formula; space group; system; functional; remark; result
Y3Co11B4; P6/mmm; neutral Co vacancy, Co-rich; ML-r²SCAN; -; E_form 1.35 eV
MgSiN2; No. 14; -; ML-HSE; -; optical permittivity ε_opt 3.86
GaInO3; No. 161; paired Ga-on-In and In-on-Ga antisites, charge: 0; ML-r²SCAN; -; close anti-site pair energy 0.31 eV
VTa2N5; No. 62; nitrogen vacancy; ML-DD-RSH-CAM; further charges may be stable; (+/0) charge transition level above the VBM 1.75 eV